compound, functional, remark, shift in threshold voltage [V]
"SiO2/HfO2 (amorphous, oxide dipole layer with Be/Ta = 50/50)", ML-r2SCAN, a learned potential made the glass; this method failed a lab check; the HfO2 is largely crystalline, 0.02
"SiO2/HfO2 (amorphous, oxide dipole layer with Po/Ra = 50/50)", ML-r2SCAN, a learned potential made the glass; this method failed a lab check; the HfO2 is largely crystalline, -1.32
"SiO2/HfO2 (amorphous, oxide dipole layer with Tm/B = 50/50)", ML-r2SCAN, a learned potential made the glass; this method failed a lab check; the HfO2 is largely crystalline, -0.19
"SiO2/HfO2 (amorphous, oxide dipole layer with Ca/V = 50/50)", ML-r2SCAN, a learned potential made the glass; this method failed a lab check; the HfO2 is largely crystalline, -0.46
"SiO2/HfO2 (amorphous, oxide dipole layer with Y/Ce = 75/25)", ML-r2SCAN, a learned potential made the glass; this method failed a lab check; the HfO2 is largely crystalline, -0.44
"SiO2/HfO2 (amorphous, oxide dipole layer with Sm/Th = 75/25)", ML-r2SCAN, a learned potential made the glass; this method failed a lab check; the HfO2 is largely crystalline, -0.46
amorphous SiO2/HfO2 with a dipole layer of Ra oxide (3.6×10¹⁴ cations/cm²), ML-r2SCAN, a learned potential made the glass; this method failed a lab check; the HfO2 is largely crystalline, -1.12
amorphous SiO2/HfO2 with an oxide layer of 75% Gd and 25% W, ML-r2SCAN, a learned potential made the glass; this method failed a lab check; the HfO2 is largely crystalline, -0.31
"SiO2/HfO2 (amorphous, oxide dipole layer with Lu/Zr = 50/50)", ML-r2SCAN, a learned potential made the glass; this method failed a lab check; the HfO2 is largely crystalline, -0.14
amorphous SiO2/HfO2 with an oxide layer of 75% Ce and 25% Ti, ML-r2SCAN, a learned potential made the glass; this method failed a lab check; the HfO2 is largely crystalline, -0.45
"SiO2/HfO2 (amorphous, oxide dipole layer with Ce/W = 50/50)", ML-r2SCAN, a learned potential made the glass; this method failed a lab check; the HfO2 is largely crystalline, -0.47
amorphous SiO2/HfO2 with an oxide layer of 75% Ce and 25% Sm, ML-r2SCAN, a learned potential made the glass; this method failed a lab check; the HfO2 is largely crystalline, -0.48
"SiO2/HfO2 (amorphous, oxide dipole layer with Nd/W = 50/50)", ML-r2SCAN, a learned potential made the glass; this method failed a lab check; the HfO2 is largely crystalline, -0.35
"SiO2/HfO2 (amorphous, oxide dipole layer with Y/Rb = 75/25)", ML-r2SCAN, a learned potential made the glass; this method failed a lab check; the HfO2 is largely crystalline, -0.87
"SiO2/HfO2 (amorphous, oxide dipole layer with Cs/Y = 75/25)", ML-r2SCAN, a learned potential made the glass; this method failed a lab check; the HfO2 is largely crystalline, -1.79
"SiO2/HfO2 (amorphous, oxide dipole layer with Mg/Yb = 50/50)", ML-r2SCAN, a learned potential made the glass; this method failed a lab check; the HfO2 is largely crystalline, -0.31
"a-SiO2/a-HfO2 (oxide layer: 50% Gd + 50% Lu, 10.9×10¹⁴ cations/cm²)", ML-r2SCAN, a learned potential made the glass; this method failed a lab check; the HfO2 is largely crystalline, -0.35
amorphous SiO2/HfO2 with an oxide layer of 75% Ti and 25% Tb, ML-r2SCAN, a learned potential made the glass; this method failed a lab check; the HfO2 is largely crystalline, -0.13
"SiO2/HfO2 (amorphous, oxide dipole layer with In/Ce = 75/25)", ML-r2SCAN, a learned potential made the glass; this method failed a lab check; the HfO2 is largely crystalline, -0.24
amorphous SiO2/HfO2 with an oxide layer of 75% Nb and 25% Tb, ML-r2SCAN, a learned potential made the glass; this method failed a lab check; the HfO2 is largely crystalline, -0.17
"SiO2/HfO2 (amorphous, oxide dipole layer with Li/V = 50/50)", ML-r2SCAN, a learned potential made the glass; this method failed a lab check; the HfO2 is largely crystalline, -0.72
"amorphous SiO2/HfO2 with an oxide layer of 50% B and 50% W, at 10.9×10¹⁴ cations/cm²", ML-r2SCAN, a learned potential made the glass; this method failed a lab check; the HfO2 is largely crystalline, -0.21
"SiO2/HfO2 (amorphous, oxide dipole layer with Y/Ge = 75/25)", ML-r2SCAN, a learned potential made the glass; this method failed a lab check; the HfO2 is largely crystalline, -0.31
"SiO2/HfO2 (amorphous, oxide dipole layer with Tb/Pm = 50/50)", ML-r2SCAN, a learned potential made the glass; this method failed a lab check; the HfO2 is largely crystalline, -0.49